# Learned estimates of DFT results for known or invented materials

According to ML-r²SCAN+rVV10, a-Si₂₃.₉B₈.₈Sr₆.₃Mg₂.₉O₃₃.₇N₂₄.₄ (remark: a learned potential made the glass) has a formation energy of -2.13 eV/atom. According to ML-r²SCAN+rVV10, a-Bi₁₉.₇W₅.₇Nb₄.₇Ta₃.₃O₆₆.₆ (remark: a learned potential made the glass) has a formation energy of -2.01 eV/atom. According to ML-r²SCAN+rVV10, amorphous indium-germanium-tellurium (19 at.% In, 42 at.% Ge and 39 at.% Te) (remark: a learned potential made the glass) has a formation energy of -0.03 eV/atom. At the ML-r²SCAN+rVV10 level, amorphous Si55C19N13O13 at 2.235 g/cm³ (remark: a learned potential made the glass) shows a formation energy of -0.50 eV/atom. At the ML-r²SCAN+rVV10 level, a-Hf₂₁.₃La₁₆.₁O₅₄.₅N₈.₁ (remark: a learned potential made the glass) shows a formation energy of -3.48 eV/atom. According to ML-r²SCAN+rVV10, amorphous S47Bi40Ti13 oxide (remark: a learned potential made the glass) has a formation energy of -1.87 eV/atom. At the ML-r²SCAN+rVV10 level, a-Zr₁₇.₁Al₁₃.₁Hf₅.₃O₆₄.₅ (remark: a learned potential made the glass) shows a formation energy of -3.53 eV/atom. At the ML-r²SCAN+rVV10 level, a-Zr₁₅.₅Bi₁₃.₃La₈.₁O₆₃.₁ (remark: a learned potential made the glass) shows a formation energy of -2.89 eV/atom. At the ML-r²SCAN+rVV10 level, a-Hf₂₇Zr₇.₆Mg₃.₄O₄₀.₂N₂₁.₇ (remark: a learned potential made the glass) shows a formation energy of -2.93 eV/atom. At the ML-r²SCAN+rVV10 level, amorphous Sn80H20 at 2.163 g/cm³ (remark: a learned potential made the glass) shows a formation energy of 0.20 eV/atom. According to ML-r²SCAN+rVV10, Ti-Zr-Ba-Hf-O glass (cation ratio Ti:Zr:Ba:Hf = 46:21:17:16) (remark: a learned potential made the glass) has a formation energy of -3.50 eV/atom. At the ML-r²SCAN+rVV10 level, a-IGTO (In:Ga:Sn = 70:18:12) (remark: a learned potential made the glass) shows a formation energy of -1.81 eV/atom. At the ML-r²SCAN+rVV10 level, amorphous Zr62In38 oxynitride with 36% N (remark: a learned potential made the glass) shows a formation energy of -2.34 eV/atom. At the ML-r²SCAN+rVV10 level, amorphous Ni70Zn30 oxide (remark: a learned potential made the glass) shows a formation energy of -1.39 eV/atom. At the ML-r²SCAN+rVV10 level, a-Si₃₁.₄La₉.₄O₂₄.₃N₃₅ (remark: a learned potential made the glass) shows a formation energy of -2.01 eV/atom. At the ML-r²SCAN+rVV10 level, a-Al₁₅W₁₃.₄Sc₃.₅O₆₈.₁ (remark: a learned potential made the glass) shows a formation energy of -2.74 eV/atom. At the ML-r²SCAN+rVV10 level, a-Ta₁₄.₄Ba₁₃.₇Al₈.₉O₆₃ (remark: a learned potential made the glass) shows a formation energy of -3.23 eV/atom. At the ML-r²SCAN+rVV10 level, a-Zn₂₄.₅W₉.₃Ga₂.₇Ge₂.₃O₆₁.₂ (remark: a learned potential made the glass) shows a formation energy of -1.87 eV/atom. According to ML-r²SCAN+rVV10, amorphous Fe96Hf4 oxide (remark: a learned potential made the glass) has a formation energy of -2.09 eV/atom. At the ML-r²SCAN+rVV10 level, amorphous zirconium-silicon-hydrogen (56 at.% Zr, 13 at.% Si and 31 at.% H, mass density 2.226 g cm⁻³) (remark: a learned potential made the glass) shows a formation energy of -0.44 eV/atom. At the ML-DFT (r2SCAN) level, amorphous nickel-niobium-aluminum-tungsten alloy (55 at.% Ni, 18 at.% Nb, 16 at.% Al and 11 at.% W) (remark: a learned potential made the glass) shows a formation energy of -0.14 eV/atom. At the ML-r²SCAN+rVV10 level, a-Si₁₂.₆Sn₁₁.₉In₁₀.₅O₆₄.₉ (remark: a learned potential made the glass) shows a formation energy of -2.17 eV/atom. According to ML-r²SCAN+rVV10, amorphous Sb23Ga28Ge12Te37 (remark: a learned potential made the glass) has a formation energy of -0.10 eV/atom. According to ML-r²SCAN+rVV10, amorphous Zn59Ga35W6 oxide (remark: a learned potential made the glass) has a formation energy of -1.80 eV/atom.